Machine-learning estimates, not calculations

Calculations on Ti atom at an interstitial site [+1] in InGaAs2 in P-4m2 (ordered zinc-blende) with surrogate r2SCAN yield a kinetic barrier to long-range diffusion of 1 eV.
With surrogate HSE06, we obtain for S substituting for O directly beside the O monovacancy in alpha-Al2O3 in R-3c a pair binding energy (S_O(0) + v_O(-1) → S_O–v_O(-1)) of 0.8 eV.
With surrogate HSE06, we obtain for Cd on Si's site next to Cl on C's site in 4H-SiC in P63mc a pair binding energy (Cd_Si(-2) + Cl_C(+3) → Cd_Si–Cl_C(+1)) of 3.65 eV.
Calculations on the C_O-F_i pair in rock-salt MgO with ML-HSE06 (remark: shallow levels aren't counted) yield a 0/-1 charge-state transition energy above the VBM of 3.3 eV.